# Surrogate-model predictions

| Crystal | Space group | Functional | Elastic constant C11 [GPa] |
|---|---|---|---|
| LaMgIn5 | P4/mmm | ML-r²SCAN | 77 |
| Sc8P8Se21S3 | P21 | ML-r2SCAN+rVV10 | 66 |
| Ni2FeSb4 | C2/m | ML-r²SCAN | 148 |
| CuNa2InF8 | P2/m | ML-r²SCAN | 77 |
| Mg4TiTa3N8 | Cmcm | ML-r²SCAN | 508 |
| Cu3Mo8 | C2/m | ML-r²SCAN | 392 |
| Mg15Zr5U12Zn18Au10 | P4mm | ML-r²SCAN | 131 |
| Ti6O2V | Pnnm | ML-r²SCAN | 282 |
| La8NpCSe4S6 | F-43m | ML-r2SCAN+rVV10 | 121 |
| ScUZnBi2 | Cmc21 | ML-r2SCAN+rVV10 and r2SCAN | 109 |
| ScIn2SiPt12 | P4/mmm | ML-r²SCAN | 312 |
| Pa5Mo3W2O25 | P3m1 | ML-r2SCAN+U | 301 |
| SrPRu | Imma | ML-r²SCAN | 161 |
| BaMg2ScZn3Ag2Au3 | P31m | ML-r²SCAN | 119 |
| FeMn3Rh3P4 | P-6m2 | ML-r²SCAN | 255 |
| YCo2Ge2 | I4/mmm | ML-r²SCAN | 222 |